Machine-learning estimates for known or invented materials (not simulated directly)

We ran ML-r2SCAN meta-GGA on crystalline RuTc/a-ZrO2 (remark: a learned potential made the glass; this method failed a lab check) and found that its metal gate effective work function is 4.35 eV.
We ran ML-r²SCAN+D3 on amorphous Bi43Sb14Te35Se8 (remark: a learned potential made the glass) and found that its formation energy per atom (ΔEf) is -0.20 eV per atom.
We ran ML-r²SCAN, quasi-harmonic to first order on TiUPa [P-3m1] and found that its r²SCAN orientation-averaged coefficient of linear thermal expansion at 300 K is 8.6 ×10⁻⁶ K⁻¹.
We ran ML-r²SCAN on a learned potential's paths on Ge migration by the vacancy mechanism in La5YGe4 [C2/m] (path: the easiest) and found that its diffusion barrier is 1.63 eV.
When Li2MgCrRe2In6P12 [Cmc21] is calculated with ML-r2SCAN meta-GGA, the isotope-pure κph at T = 300 K, averaged over directions (BTE, r2SCAN) is 3.6 W/(m K).
We ran ML-HSE06 hybrid DFT on Ce2HfSe5 [Pnma] and found that its optical permittivity ε_opt is 8.4.
When Cu2LiNaSi4O11 [P-1] (evaluated at temperature T = 300 K) is calculated with ML-r2SCAN meta-GGA, the phonon thermal conductivity of the isotopically pure crystal is 3.07 W/(m K).
When a (1 1 1)-oriented surface of Ca3HgF8 [Pm-3m] is calculated with ML-r2SCAN meta-GGA, the specific surface energy is 0.46 J m-2.
When MnSr5S6 [C2/m] is calculated with ML-r²SCAN+rVV10, the bulk modulus B0 is 57 GPa.
We ran an ML model of a learned potential on amorphous Al62Ta28Ti6Si4 oxide and found that its mass density is 4.57 g cm⁻³.
We ran ML-r²SCAN+rVV10 with HSE06 band edges on interstitial H in Ba2GeAs2 [P21/c] (remark: further charges may be stable) and found that its acceptor level (0/-) above Ev is 0.48 eV.
We ran ML-r²SCAN+rVV10 on a (0 1 0)-oriented surface of Sr2Sb2S5 [P21/c] (from the bulk band edges) and found that its ionisation energy is 4.69 eV.
We ran ML-r²SCAN+rVV10 on amorphous 42.9HfO2–18.2Ta2O5–27.3SiO2–11.7Bi2O3 (mol%) (remark: a learned potential made the glass) and found that its formation energy per atom (E_form) is -3.00 eV per atom.
We ran ML-r²SCAN+rVV10 on the (001) surface of CsCuMgS2 [Cmme] (from the bulk band edges) and found that its ionisation energy is 2.97 eV.
When MgMn2O3 [P-3m1] is calculated with ML-r²SCAN+U and HSE06, the static εr is 15.0.
We ran ML-r2SCAN meta-GGA on AgMgO3C3N3 [Pnma] and found that its E_f is -0.75 eV per atom.